The following values are all machine-learning estimates of the named functional's results, rather than calculations or measurements. Some random noise has been added.

Modelling an interface holding C at 0.88 monolayer coverage between Bi(0001) and HfO2(110) (polar orthorhombic hafnia type) (remark: not checked against measurements) with ML-r2SCAN, one finds that the relaxed work of separation (impurity left on the energetically preferred surface) is 0.0 J m⁻².
The entry for the silver-titanium pair (Ag_i–Ti_i) in diamond-cubic germanium records the ML-HSE06 E_bind (neutral pair from neutral constituents, > 0 is attractive) as 0.70 eV.
For interstitial Ag complexed with Re on a lattice site in diamond cubic silicon, the binding energy for neutral pair from neutral constituents (positive means attraction) expected from ML-HSE06 is 2.7 eV.
Note on the Pb(111)/Al-terminated 211 MAX-type Ti2AlC(0001) boundary decorated with S at 2.8 atoms per nm² (remark: not checked against measurements): relaxed interfacial work of separation with ML-r2SCAN is 0.3 J m⁻².
For the relaxed separation work (lower of the values for leaving the impurity on the film or on the substrate) for K(110) deposited over 0.86 ML of S on B-terminated CuAl2-type Ta2B(001) (remark: this method has passed no lab check, and failed one on pairs that react), the ML-r²SCAN+rVV10 value is 1.2 J m⁻².
This section concerns interstitial W bound to the vacancy-dopant cluster B2V in diamond cubic Si, whose interstitial detachment energy (cost of moving the added interstitial far from the cluster, all species neutral) in ML-HSE06 is 3.9 eV.
We consider the Cu(111)/N-terminated TaN(0001) (tungsten carbide type) interface after the addition of C at a dose of 5.8e14 cm^-2 (remark: this method has passed no lab check, and failed one on pairs that react), for which the ML-r²SCAN+rVV10 interfacial work of separation (both surfaces relaxed, impurity retained by the one that binds it more strongly) is about 3.1 J m⁻².
For reference, the ML-r2SCAN dopant segregation energy (best interface site relative to the semiconductor interior, negative if the interface is preferred) for substitutional As at the interface of Ge(111) with an overlayer of PtGe2 (remark: an idealized interface) is -0.8 eV.
At the ML-HSE06 level, the binding energy Eb for neutral pair from neutral constituents (> 0 is attractive) for Li on W's site next to interstitial Na in 2H-WS2 (P63/mmc) is about 1.35 eV.
The value we adopt for the ML-r2SCAN separation energy per unit area (after relaxation, impurity kept on the side that minimizes the energy) of Si-terminated W5Si3-type W5Si3(110) coated with Sb(0001), with 1.88 ML of N at the boundary (remark: not checked against measurements) is 0.1 J m⁻².
Our ML-HSE06 estimate of the E_bind (neutral pair from neutral constituents, energy cost of separating the pair) for the P–Sb complex (P_Si–Sb_Si) in silicon is about 0.3 eV.
For the As_{Ge}–Mo_{Ge} center in Ge, the binding energy E_b for neutral defects (energy cost of separating the pair) expected from ML-HSE06 is 1.5 eV.
The ML-HSE06 result for the binding energy (positive if they attract) (between neutral defects) of the (Cu_{Si} + C_{i}) complex in zinc-blende carborundum is 3.0 eV.
In this work, the incremental interstitial binding energy for diamond cubic Si (Fd-3m, No. 227) containing interstitial Cl attached to a vacancy with two Se on neighbouring lattice sites (remark: all defects neutral) at the ML-HSE06 level is 3.85 eV.
Note on the Pt interstitial trapped by a single Sb3V defect in diamond-cubic Ge (remark: all defects neutral): binding energy of the added interstitial with ML-HSE06 is 2.5 eV.
